Surrogate-model predictions

The 1NN complex of an interstitial Na atom with a single Ge atom replacing Al in wurtzite AlN was studied in estimated HSE06, where its binding energy (positive if they attract) (Ge_Al(-1) + Na_i(-1) → Ge_Al–Na_i(-2)) equals 1.26 eV.
Within ML-HSE06, calcium on the silicon site next to a hydrogen atom at an interstitial site in β-Si3N4 is found to have a pair binding energy (Ca_Si(0) + H_i(+1) → Ca_Si–H_i(+1)) of 1.26 eV.
A complex of Mo occupying one Zn site and the Be_i defect at nearest-neighbour separation in wurtzite ZnO was studied in ML-predicted HSE06, where its binding energy (positive if they attract) (between neutral defects) equals -0.06 eV.
The first-neighbour pair formed by Si substituting for Ga and substitutional Cu on the Ga site in zinc-blende GaP (F-43m) was studied in ML-estimated HSE06, where its pair binding energy at total charge 0 equals 0.47 eV.
Within ML-estimated HSE06, the I_N-H_i complex in alpha-GaN is found to have an association energy for I_N(+2) + H_i(-1) → I_N–H_i(+1) of 1.7 eV.
The Cu_i defect next to Cl at an interstitial site in diamond-cubic Ge (Fd-3m) was studied in surrogate HSE06, where its binding energy for Cl_i(+1) + Cu_i(+1) → Cl_i–Cu_i(+2) equals 0.01 eV.
Within ML-HSE06, the Zr_Ga substitutional defect paired with one Zr atom in place of a host Ga atom at nearest-neighbour distance in zinc-blende GaAs is found to have a reaction energy gain for Zr_Ga(+1) + Zr_Ga(+1) + 2 e⁻ → Zr_Ga–Zr_Ga(0) of -0.08 eV.
An interstitial vanadium atom paired with a substitutional Be impurity at the Hf site in baddeleyite-type hafnium(IV) oxide was studied in ML-predicted HSE06 hybrid DFT, where its binding energy (positive if they attract) (Be_Hf(0) + vanadium_i(+3) → Be_Hf–vanadium_i(+3)) equals 1.93 eV.
Within ML-estimated HSE06, a nearest-neighbor pair of a Be_i interstitial and a Hf atom occupying an In site in In0.5Ga0.5As, with In and Ga in alternate (001) planes (the real alloy is mostly random) is found to have a binding energy evaluated at the conduction band's bottom of -0.15 eV.
A H_i interstitial beside a Be_i interstitial in zinc-blende BAs was studied in ML-HSE06, where its fixed-charge binding energy (q = +1) equals 0.8 eV.
Within estimated HSE06, a complex of a single N interstitial and a single Hf atom replacing B at nearest-neighbour separation in h-BN (P63/mmc) is found to have a binding energy (positive if they attract) (Hf_B(0) + N_i(-1) → Hf_B–N_i(-1)) of 3.31 eV.
Within estimated HSE06, W in place of one Zr atom beside Ta at a Zr site in monoclinic ZrO2 is found to have a neutral complex dissociation energy of 0.14 eV.
The N_i defect immediately neighbouring substitutional Bi on the Si site in 4H-SiC was studied in estimated HSE06, where its complex binding energy, Bi_Si(+1) + N_i(0) → Bi_Si–N_i(+1) equals -0.09 eV.
The Be_C-Be_C complex in diamond was studied in estimated HSE06, where its pair binding energy at total charge -1 equals 3.39 eV.
The nearest-neighbour pair of the La_Ga substitutional defect and In substituting for Ga in InGaZnO4 (P2/m) (an ordered alloy) was studied in surrogate HSE06, where its binding energy of the neutral pair equals 0.02 eV.
Within surrogate HSE06, interstitial Na and Ge occupying one In site on neighbouring sites in bixbyite In2O3 is found to have a E_B (neutral) of -0.17 eV.
A nearest-neighbor pair of a H interstitial and an Y atom occupying a Be site in wurtzite BeO was studied in ML-HSE06, where its fixed-charge binding energy for Y_Be(-1) + H_i(-1) → Y_Be–H_i(-2) equals 0.48 eV.
A single C atom replacing Si with a single Sn atom replacing Si as its nearest neighbour in SiGe, ordered as zinc blende (the real alloy is random) was studied in ML-estimated HSE06, where its E_B (neutral) equals 0.15 eV.
O at an interstitial site immediately neighbouring Ca substituting for Al in α-Al2O3 was studied in ML-estimated HSE06, where its complex binding energy, Ca_Al(-1) + O_i(+1) → Ca_Al–O_i(0) equals 1.32 eV.
A nearest-neighbor pair of substitutional Fe on the Zn sublattice and Ca on the Zn site in zinc-blende ZnSe was studied in ML-predicted HSE06, where its binding energy for all-neutral constituents equals 0.11 eV.
Within estimated HSE06, a nearest-neighbor pair of Mo in place of one Ge atom and As at a Ge site in hexagonal GeO2 is found to have a charge-conserving binding energy for As_Ge(+1) + Mo_Ge(+2) → As_Ge–Mo_Ge(+3) of -1.21 eV.
Within ML-HSE06, a single In atom replacing Ga directly beside one W atom in place of a host Ga atom in β-Ga2O3 is found to have a binding energy (positive if they attract) (In_Ga(0) + W_Ga(+3) → In_Ga–W_Ga(+3)) of -0.05 eV.
B on In's site next to Li on In's site in zinc-blende InP (F-43m) was studied in surrogate HSE06, where its binding energy of the 0 complex equals 0.23 eV.
Nb substituting for Si as a nearest neighbour of a single O interstitial in sinoite (Si2N2O) was studied in ML-predicted HSE06, where its pair binding energy for a Fermi level at the conduction band's bottom equals -0.34 eV.
Bromine in place of one oxygen atom next to a potassium atom at an interstitial site in α-quartz SiO2 (P3221) was studied in ML-estimated HSE06, where its equilibrium binding energy at the valence band's top equals -0.89 eV.
Within ML-predicted HSE06, the nearest-neighbour pair of Hf at a site normally held by Ce and a vacancy left by a missing Ce atom in fluorite CeO2 is found to have a binding energy at E_F = mid-gap of 0.43 eV.
Within estimated HSE06, interstitial Cl and interstitial Na on neighbouring sites in silicon is found to have a fixed-charge binding energy (q = 0) of 0.6 eV.
K on Al's site next to Si on Al's site in rhombohedral perovskite LaAlO3 was studied in estimated HSE06, where its binding energy in the neutral charge state equals 4.5 eV.
Ga at a site normally held by W adjacent to N on the Se sublattice in 2H-WSe2 was studied in surrogate HSE06, where its binding energy for all-neutral constituents equals 0.29 eV.
Within estimated HSE06, the nearest-neighbour pair of interstitial H and the S_O substitutional defect in zircon (ZrSiO4) is found to have a complex binding energy for total charge +3 of -0.28 eV.
A nearest-neighbor pair of Zr at a Si site and a Lu atom occupying a Hf site in HfSiO4 (I41/amd) was studied in estimated HSE06, where its binding energy (positive if they attract) (Lu_Hf(0) + Zr_Si(+1) → Lu_Hf–Zr_Si(+1)) equals 0.28 eV.
Within estimated HSE06, As substituting for O paired with Be at a La site in hexagonal La2O3 is found to have a complex binding energy, As_O(+3) + Be_La(-1) → As_O–Be_La(+2) of 2.73 eV.